Ca2La2GaSb6PRh8 (#156) was studied in ML-r²SCAN, where its width of the energy range where the principal components of Re ε differ in sign equals 0.000 eV.

Within ML-r2SCAN shifted to the HSE06 gap, Ba2SbPdO6 (Cc) is found to have an estimated optical absorption onset relative to Eg of 0.115 eV.

BiNi2HfO6 (R3) was studied in ML-r2SCAN+U, where its mh (∥ ab) equals 5.4 m_0.

a TiZn3 contact on InAs (110) was studied in ML-r2SCAN with HSE06 band edges (remark: this method failed a lab check), where its p-type barrier height equals 0.75 eV.

Within ML-r²SCAN, Gd4N3F (#65) is found to have a density of states at the Fermi level of 0.249 per eV per atom.

Within ML-r²SCAN, a PrIn2GeIr(0 0 1) slab (#2) is found to have a tensile surface stress τ averaged over in-plane directions of 1.06 N/m.

Os(0001) on Hf-ended SrHfO3(010) (orthorhombic perovskite structure) was studied in ML-r2SCAN+rVV10 (remark: this method failed a lab check), where its equilibrium contact angle equals 125 deg.

MoSnInO6 (#102) (at T = 300 K) was studied in ML-r2SCAN+U, where its median phonon lifetime (heat-carrying modes) equals 15.6 ps.

CdCu2SiO4 (#31) was studied in ML-r²SCAN, where its absolute hydrostatic piezoelectric constant dh equals 2.90 pC/N.

AgGaTe2O6 (#62) was studied in ML-r2SCAN shifted to the HSE06 gap, where its direct-transition absorption onset at α = 1 × 10⁴ cm⁻¹ equals 4.19 eV.

Al2Ga2BaO7 (#155) was studied in ML-r²SCAN, where its mh (∥ ab) equals 9.8 m_0.

Pd4Cu3Zn (I4/mmm) was studied in ML-r²SCAN, where its imaginary part of the interband dielectric function at 1.25 eV equals 33.7.

Within ML-r2SCAN+rVV10 with HSE06 band edges, hexagonal InGaO3 (10-12)/rhombohedral Ba2NF (0001) is found to have a CBO (InGaO3 relative to Ba2NF) of -1.90 eV.

Within ML-r²SCAN, Ir2Ni3MgLa6 (#99) is found to have a LSPR quality factor −ε′/ε″ (λ = 633 nm) of 0.09.

Ta4Bi5NaO18 (#8) (at T = 300 K) was studied in ML-r²SCAN, where its upper cut-off frequency enclosing 50% of the integrated spectral thermal conductivity κ(ω) equals 55.7 cm-1.

Within ML-r2SCAN with spin–orbit coupling, PbCdS2 (R-3m) is found to have a coefficient α of the linear-in-k spin splitting in the conduction band of 0.0000 eV Å.

Cr3IrSe (Cmcm) was studied in ML-r²SCAN, where its Debye temperature θD equals 320 K.

Within ML-r²SCAN, Mg2Al5Pt (Pbam) is found to have an unscreened free-carrier plasma energy ħω_p of 5.83 eV.

BaZnMg3 (Pmna) was studied in ML-r²SCAN, where its solar absorptance αs (opaque) equals 32.1 %.

Within ML-r²SCAN, Ni43Co38P19 glass (remark: a learned potential made the glass) is found to have an average bond length of 2.473 Å.

Within ML-r²SCAN, a CaK3HAs2O8(1 0 0) slab (#12) is found to have an energy of occupied surface states above the valence band maximum of 0.388 eV.

Within ML-r²SCAN, C7H11N3O2S (P-1) is found to have a Froehlich coupling parameter of the electron polaron of 4.8.

MnNbGe (#129) was studied in ML-r²SCAN, where its imaginary relative permittivity (2nk) at 633 nm equals 22.7.

CsSb2S4 (#58) was studied in ML-r2SCAN+rVV10, where its Young's modulus E equals 30.0 GPa.